Estimates, from a fitted model

# ML-estimated bandgap [eV]; ML-estimated formation enthalpy [eV atom⁻¹]; ML-estimated Debye temperature θ_D [kelvin]; ML-estimated volume per atom [Å³]
AlAs0.92Sb0.08: 1.97 -0.56 380 23.2
Fe$_{2}$SnS$_{4}$: 0.78 -0.51 300 19.61
Y$_{0.199}$Bi$_{0.597}$Fe$_{0.199}$La$_{0.005}$PO$_{4}$: 2.97 -2.34 400 13.06
RbK₀.₈Na₁.₂P: 1.18 -0.41 230 30.0
WS$_{1.48}$Se$_{0.52}$ (P6$_{3}$/mmc): 1.92 -0.84 260 18.34
Tl$_{0.2}$Li$_{0.8}$Rb$_{6}$Te$_{10}$: 0.86 -0.78 130 40.3
Be$_{3}$Nb$_{2}$H$_{4}$O$_{10}$: 4.53 -2.36 540 9.61
RbEuCl$_{3}$: 3.05 -2.57 180 32.9